Wherever a method is named below, the value is a machine-learned estimate of what it would give, not a calculation or measurement. Some random noise has been added.

Surrogate HSE06 | the Cr_i defect added to a vacancy decorated with four Ga on adjacent substitutional sites in silicon | attachment energy (one extra neutral interstitial joining a neutral cluster, positive if bound) | 1.8 eV
[surrogate HSE06] The binding energy (neutral pair relative to its separate neutral parts, positive if bound) for Nb substituting for In adjacent to Ca on the In sublattice in In2O3 (Ia-3) is 3.4 eV.
Result for interstitial Nb at the interface between PtSi and SiGe(110) (remark: an idealized interface), surrogate r2SCAN level, interface segregation energy: -1.99 eV.
The dopant segregation energy (best interface site relative to the semiconductor interior, negative if the interface is preferred) for interstitial W at the interface of Ca on SiGe(001) (remark: an idealized interface), according to surrogate r2SCAN, is -1.3 eV.
Surrogate HSE06 association energy (energy released on pairing, with all species neutral) for zinc-blende ZnSe containing one P atom in place of a host Zn atom and Co occupying one Zn site as nearest neighbours: 1.5 eV.
Entry for the interface between RuAl(110) and rhombohedral MoB2-type MoB2(10-14) containing 9.6e14 atoms/cm² of Al (remark: not checked against measurements): surrogate r2SCAN impurity-modified work of separation = about 2.3 J/m2.
The binding energy (cost of moving the two defects far apart, all species neutral) for Ni occupying one Zn site with the Mn_i defect as its nearest neighbour in ZnTe (F-43m), according to surrogate HSE06, is 1.4 eV.
Estimated interfacial work of separation for an overlayer of Na(110) on B-ended aluminium diboride-type ZrB2(0001) with 1.2e15 atoms/cm² of Cl at the buried interface (remark: this method has passed no lab check, and failed one on pairs that react) (surrogate r2SCAN+rVV10): 2.1 J/m2.
Using surrogate r2SCAN, we find that the segregation energy for the HfGe (FeB type)/Ge(110) interface with Be on the Ge sublattice (remark: an idealized interface) is -0.4 eV.
The surrogate r2SCAN+rVV10 result for the interfacial work of separation (both surfaces relaxed, impurity retained by the one that binds it more strongly) of the Ag(001)/fluorite-type CdF2(111) stack with 7.0 atoms of C per square nanometre between the layers (remark: this method failed a lab check: a work of adhesion's change between two substrates) is about 0.51 J/m².
As for the vacancy-dopant cluster Se3V in Si (Fd-3m) with one N atom in an interstitial position attached (remark: all defects neutral), the interstitial trapping energy with surrogate HSE06 comes out at 1.59 eV.
Here the neutral-pair binding energy for the 1NN complex of one Sn atom in place of a host Ge atom with F occupying one Si site in SiGe, ordered as zinc blende (the real alloy is random) is given by surrogate HSE06 as about 1.08 eV.
The surrogate r2SCAN segregation energy per atom (most stable interface position minus a position inside the semiconductor) for a single Nb interstitial located at the Si(001)/Ga (α-gallium) boundary (remark: an idealized interface) is -2.3 eV.
Note that the surrogate r2SCAN segregation energy (negative when the best interface site is more stable than a site inside the semiconductor) for a substitutional Ga atom at the interface that Ge(110) forms with Ti3Au (relaxed from COD 1510314) (remark: an idealized interface) is -0.33 eV.
Surrogate r2SCAN+rVV10 interfacial work of separation for a film of Mg(0001) on LaB6(111) (calcium hexaboride structure) with 4.2 O atoms per square nanometre at the interface (remark: this method has passed no lab check, and failed one on pairs that react): 0.8 J/m2.
With the surrogate r2SCAN functional, the interface segregation energy for a single In atom replacing Si placed at the RhGe-on-Si(001) interface (remark: an idealized interface) works out to -1.61 eV.
